# A fitted model's guesses for known or invented materials

Cu$_4$HgF$_{12}$ (Immm) | ML-HSE06 | estimated band-gap energy 0.0 eV